Predictions of a model fitted to DFT (not first-principles results):

When Ra3Sr4O7 (space group P21, No. 4) is calculated with ML-HSE (remark: without LO-TO splitting), the maximum zone-center phonon frequency (no LO-TO splitting) is 464 cm^-1.

When AmV4Cu3O14 (space group Cm) is calculated with ML-r2SCAN+U (remark: without LO-TO splitting), the maximum zone-center phonon frequency (no LO-TO splitting) is 939 cm^-1.

When K2Zn2PdO4 (space group P42/m, No. 84) is calculated with ML-r²SCAN (remark: without LO-TO splitting), the maximum zone-center phonon frequency (no LO-TO splitting) is 623 cm^-1.

We ran ML-r²SCAN on MgSc4Ti3O13 (space group R-3, No. 148) (remark: without LO-TO splitting) and found that its maximum zone-center phonon frequency (no LO-TO splitting) is 741 cm^-1.